Rough figures, taken from calculations and perturbed at random

| compound | symmetry | system | functional | remark | result |
|---|---|---|---|---|---|
| rock-salt MgO | - | Ga_Mg-Li_Mg complex | approximate HSE06 | - | energy gain upon Ga_Mg(+1) + Li_Mg(-1) → Ga_Mg–Li_Mg(0) 0.66 eV |
| CaF2 | - | interstitial Ru atoms with charge +1, fluorite-type, unpaired electrons: 3 | approximate r2SCAN | 1 of the search's elastic bands or relaxations gave no result, which could hide a lower path; r2SCAN's barrier changed by -0.36 eV from the smaller supercell to the larger, so it may not be converged in the cell's size | kinetic barrier to long-range diffusion (in all three dimensions) 2.82 eV |
| polar orthorhombic HfO2 | - | nearest-neighbor pair of substitutional lanthanum on the hafnium sublattice and a F_O substitution | approximate HSE06 | the host may rearrange around F_O–La_Hf(+2); the host may rearrange around La_Hf(+1) | complex binding energy, F_O(+1) + La_Hf(+1) → F_O–La_Hf(+2) -0.05 eV |
| zinc-blende SiGe | F-43m | single F interstitial and a single B atom replacing Ge side by side, an ordered alloy | approximate HSE06 | B_Ge–F_i can rearrange into a lower defect; F_i can rearrange into a lower defect | equilibrium binding energy at the conduction band's bottom -0.41 eV |
| cubic Sc2O3 | - | complex of nitrogen at an oxygen site and a H_i interstitial | approximate HSE06 | - | binding energy (positive if they attract) (N_O(+2) + H_i(+1) → N_O–H_i(+3)) -0.22 eV |
| ZnSe | F-43m | La migration by the interstitial mechanism, zinc-blende, charge +3 | approximate r2SCAN | - | long-range migration barrier (in all three dimensions) 0.33 eV |
| α-quartz SiO2 | - | substitutional As on the Si site immediately neighbouring P occupying one Si site | approximate HSE06 | the host may rearrange around As_Si–P_Si(0); the host may rearrange around As_Si–P_Si(-2) | 0/-2 thermodynamic level (from VBM) 6.74 eV |
| 4H-SiC | - | complex formed by carbon-site chlorine and silicon-site vanadium | approximate HSE06 hybrid DFT | - | E_b for Cl_C[+] + vanadium_Si[-] ⇌ (Cl_C-vanadium_Si)[0] (energy cost of separating the pair) 1.52 eV |
| cuprite Cu2O | - | W in interstitial configuration, q = +2 | approximate r2SCAN | At the lowest form or the saddle a carrier is only weakly bound, and spreads over much of the supercell; The lowest form's or the saddle's largest moves, in the smaller cell and then in HSE06, add up to over 0.8 Å, so HSE06's value is less sure | energy barrier for diffusion (excluding formation) (in all three dimensions) 1.48 eV |
| diamond cubic Si | Fd-3m | substitutional B on the Si site as a nearest neighbour of B on the Si sublattice | approximate HSE06 | - | transition level above valence band (0/-2) 0.14 eV |
| wurtzite AlN | - | interstitial Sb with charge -1 | approximate r2SCAN | r2SCAN's barrier changed by +0.52 eV from the smaller supercell to the larger, so it may not be converged in the cell's size | migration barrier (within the (0 0 1) plane) 2.47 eV |
| rutile GeO2 | P42/mnm | Si on the Ge sublattice and As on the Ge sublattice on neighbouring sites | approximate HSE06 | - | Fermi-level-dependent binding energy at the conduction band's bottom 0.21 eV |
| cubic In2O3 | - | nearest-neighbor pair of a nitrogen atom occupying an oxygen site and aluminum at an indium site | approximate HSE06 | the host may rearrange around Al_In–N_O(+4); the host may rearrange around Al_In–N_O(+3) | thermodynamic +4/+3 level above the valence band 0.94 eV |
| cubic BN | - | Mg in place of one B atom next to a vacancy on the B site | approximate HSE06 | Mg_B–v_B(+1) can rearrange into a lower defect; the host may rearrange around Mg_B–v_B(+1); Mg_B–v_B(0) can rearrange into a lower defect; Mg_B–v_B can rearrange into a lower defect | transition level above valence band (+1/0) -0.08 eV |
| diamond-cubic Ge | - | Ga_Ge-V_Ge complex | approximate HSE06 | - | -1/-2 level relative to the VBM -0.04 eV |
| wurtzite GaN | - | In_Ga substitutional defect directly beside Sc occupying one Ga site | approximate HSE06 | - | neutral binding energy 0.01 eV |
| Si2N2O | Cmc21 | N on O's site next to a vacancy of O | approximate HSE06 | - | binding energy for N_O(0) + v_O(0) → N_O–v_O(0) -0.08 eV |
| NiSi2 | Fm-3m | substitutional Pt on the Ni sublattice diffusing with a Ni vacancy, fluorite-type | approximate r2SCAN | In r2SCAN the search met a form with two or more host atoms on other elements' sites, 3.0 eV under the path's top; The r2SCAN search in 96 sites also met a path whose top is at only about 2.9 eV | migration enthalpy (in all three dimensions) 4.01 eV |
| rutile TiO2 | - | F occupying one O site directly beside Mg occupying one Ti site | approximate HSE06 | sensitive to the host's soft mode; the host may rearrange around F_O–Mg_Ti(+1) | +1/-1 thermodynamic level (from VBM) 0.65 eV |
| InGaZnO4 | P2/m | nearest-neighbour pair of Sn substituting for Ga and the Sn-on-Ga substitution, an ordered alloy | approximate HSE06 | - | defect-pair binding energy for Sn_Ga(+1) + Sn_Ga(+1) → Sn_Ga–Sn_Ga(+2) -0.41 eV |
| zinc-blende GaAs | F-43m | N-on-As substitution paired with O on the As sublattice at nearest-neighbour distance | approximate HSE06 | - | binding energy (positive if they attract) (N_As(0) + O_As(+1) → N_As–O_As(+1)) 0.39 eV |
| cubic BAs | F-43m | complex of C at an As site and a V_B vacancy | approximate HSE06 | - | fixed-charge binding energy for C_As(-1) + v_B(-1) → C_As–v_B(-2) 0.12 eV |
| hafnon, HfSiO4 | - | silicon replacing a hafnium atom paired with titanium in place of one hafnium atom | approximate HSE06 | - | neutral-state association energy 0.1 eV |
| tetragonal SrTiO3 | - | Al_Ti-Mg_Ti pair | approximate HSE06 | sensitive to the host's soft mode; the perfect host can distort, which the reference lacks; the host may rearrange around Mg_Ti(0) | binding energy (attraction positive) for Al_Ti(-1) + Mg_Ti(0) → Al_Ti–Mg_Ti(-1) 0.09 eV |
| α-Al2O3 | - | chlorine at an oxygen site paired with chlorine at an oxygen site | approximate HSE06 | - | fixed-charge binding energy for Cl_O(+1) + Cl_O(+1) → Cl_O–Cl_O(+2) 0.19 eV |
| HfZrO4 | Pc | one N atom in place of a host O atom as a nearest neighbour of the Y_Zr substitutional defect, an ordered alloy | approximate HSE06 | - | location of ε(+2/+1) above the valence band edge 2.14 eV |
| diamond (C) | - | Mg on C's site next to interstitial C | approximate HSE06 | Mg_C–C_i(+1) has rearranged away from the named sites | (+1/-1) level measured from the valence band maximum 2.6 eV |
| zinc-blende GaP | - | one Te atom in place of a host P atom as a nearest neighbour of the O_P substitutional defect | approximate HSE06 | the host may rearrange around O_P–Te_P(0) | binding energy (positive if they attract) (Fermi level at mid-gap) 0.4 eV |
| InP | - | interstitial C atom [+2], zinc-blende | approximate r2SCAN | - | migration barrier (in all three dimensions) 0.97 eV |
| β-Si3N4 | - | nearest-neighbor pair of substitutional phosphorus on the silicon sublattice and magnesium on the silicon site | approximate HSE06 | - | energy of the -1/-3 transition above the valence band top 5.22 eV |
| GaSb | - | +1 state of mobile interstitial Cr, zinc-blende, unpaired electrons: 5 | approximate HSE06 | - | activation energy for migration (in all three dimensions) 0.44 eV |
| CdTe | F-43m | H migration by the interstitial mechanism, zinc-blende, charge +1 | approximate HSE06 | - | rate-limiting migration barrier (in all three dimensions) 0.46 eV |